Q: What does ML-RPBE give for the (10-11) surface of Mg12Zr3Fe9Cu5 [P-6]?
A: The O adsorption energy (RPBE) is -2.1 eV.

Q: What does ML-r2SCAN give for U2Ti12Ba7 [P2/c]?
A: The intraband plasma frequency is 1.3 eV.

Task: estimate the ML-r2SCAN+rVV10 result for triclinic K6Rb3BiPbBr14 [P-1, No. 2].
Answer: effective mass of a hole (m*_h) 8 m_0

Q: What does ML-HSE06 + spin-orbit coupling give for the In0.375Ga0.625As–In0.875Ga0.125As0.125P0.875 heterointerface grown on InP(001) (remark: this method failed a lab check)?
A: The hole barrier from In0.375Ga0.625As into In0.875Ga0.125As0.125P0.875 is 0.4 eV.

Task: estimate the ML-r2SCAN+rVV10 result for single-layer SnS/TaS2.
Answer: work of adhesion W_adh for rigid separation 0.4 J m⁻²

Task: estimate the ML-r2SCAN+rVV10 result for orthorhombic CaMgGeSe4 [Pnma, No. 62].
Answer: ΔE_f -1.2 eV/atom

Task: estimate the ML-r2SCAN+rVV10 with HSE06 band edges result for cubic KZnF3(110) deposited on zinc-blende BeTe(110).
Answer: hole barrier from KZnF3 into BeTe -4.5 eV

Q: What does ML-r2SCAN+rVV10 give for amorphous Zr23.3Si7Ge3O66.7 (remark: a learned potential made the glass)?
A: The energy of formation ΔE_f is -3.3 eV/atom.